Estimates for ideal, clean interfaces

According to surrogate r2SCAN+rVV10, cubic SrPd₂ (110) covered by hexagonal Hf (101̄1) has an ideal work of separation (W_sep) of 3.5 J m-2.

According to surrogate r2SCAN+rVV10, cubic ZrN (100) covered by orthorhombic Pd₃S (111) has an ideal work of separation (W_sep) of 2.77 J m-2.

According to surrogate r2SCAN+rVV10, fcc Al (111) covered by B2 TbMg (111) has an ideal work of separation (W_sep) of 2.09 J m-2.

At the surrogate r2SCAN+rVV10 level, tetragonal NbAs (101) covered by rhombohedral Ni₃Se₂ (011̄2) shows an ideal work of separation (W_sep) of 2.2 J m-2.

At the surrogate r2SCAN+rVV10 level, tetragonal MnF₂ (101) covered by orthorhombic TiGe₂ (010) (remark: this method failed a lab check: work of separation) shows an ideal work of separation (W_sep) of 0.74 J m-2.

At the surrogate r2SCAN+rVV10 level, tetragonal Mo₃B₂ (100) covered by orthorhombic Nb₃B₄ (101) shows an ideal work of separation (W_sep) of 4.84 J m-2.

At the surrogate r2SCAN+rVV10 level, cubic C (111) covered by antiperovskite Ti₃AlN (111) (remark: this method failed a lab check: work of separation) shows an ideal work of separation (W_sep) of 6.21 J m-2.

According to surrogate r2SCAN+rVV10, A15 Nb₃Au (100) covered by bcc Cs (110) has an ideal work of separation (W_sep) of 1.11 J m-2.

According to surrogate r2SCAN+rVV10, bcc Mo (100) covered by pyrite-type PdSb₂ (111) has an ideal work of separation (W_sep) of 3.54 J m-2.

According to surrogate r2SCAN+rVV10, I-42d MgGeAs2(110) on Pnma AlO2H(100) has an ideal work of separation (W_sep) of 0.54 J m-2.

According to surrogate r2SCAN+rVV10, I41/amd Sn(110) on Pmc21 AlGaN2(110) [wurtzite (10-10)] (remark: this method failed a lab check: work of separation) has an ideal work of separation (W_sep) of 1.33 J m-2.

According to surrogate r2SCAN+rVV10, cubic TiC (100) covered by cubic Yb (111) has an ideal work of separation (W_sep) of 2.12 J m-2.